# A fitted model's guesses for real and hypothetical materials

film of InI(111) on cubic CuI(110) / ML-r2SCAN+rVV10 / interface dipole barrier: -0.5 eV
film of Sr₂B₂O₅(101) on LaBO₃(101) / ML-r2SCAN+rVV10 / interface dipole barrier: -0.6 eV
Pm-3n Mo3Si(100) on P-4m2 AlInP2(100) [zincblende (110)] / ML-r2SCAN+rVV10 / interface dipole barrier: -0.7 eV
film of ThCl₄(001) on Pb₂ZrTiO₆(110) [perovskite (100)] / ML-r2SCAN+rVV10 / interface dipole barrier: 1.6 eV
R-3m Ba2PCl(01-12) on Pmc21 ScAlN2(100) [wurtzite (11-20)] / ML-r2SCAN+rVV10 / interface dipole barrier: -0.7 eV
film of AgAlO₂(101̄0) on AlN(0001)B, coincidence cell 2 / ML-r2SCAN+rVV10 / interface dipole barrier: -0.1 eV
film of MoB(001) on CaF₂(111) / ML-r2SCAN+rVV10 / interface dipole barrier: 1.0 eV
film of SrSiO₃(101̄) on In₄Sn₃O₁₂(011̄) / ML-r2SCAN+rVV10 / interface dipole barrier: -0.4 eV
film of FeSe₂(101) on cubic CdS(100) / ML-r2SCAN+rVV10 / interface dipole barrier: -0.3 eV
F-43m GaSb(110) on Pnma SrHfO3(010) / ML-r2SCAN+rVV10 / interface dipole barrier: 1.2 eV
film of TiNiSn(110) on SiGe(110) / ML-r2SCAN+rVV10 / interface dipole barrier: -0.5 eV
C2/m Ni3Sn4(001) on Fm-3m HfO2(110), fit 2 / ML-r2SCAN+rVV10 / interface dipole barrier: 1.4 eV